# ML estimates for real and hypothetical materials (not simulated directly)

According to ML-r2SCAN+rVV10, a-Al0.72Ti0.19Ta0.09O1.69 (remark: a learned potential made the glass) has a Young's modulus of elasticity of 149 GPa. According to ML-r2SCAN+rVV10 with HSE06 band edges, BaS(100) on SiO2(101) [I-42d] has a valence band offset Ev(BaS) − Ev(SiO2) of 3.1 eV. According to ML-r²SCAN, tetragonal strontium plutonium gallium oxide Sr2PuGaO6 (I4/m, No. 87) has a valence-band hole effective mass of 7 m_e. At the ML-GW (G₀W₀@r2SCAN) level, cubic palladium silver selenide Pd3AgSe (Pa-3, No. 205) shows a predicted VBM–CBM gap of 0.2 eV.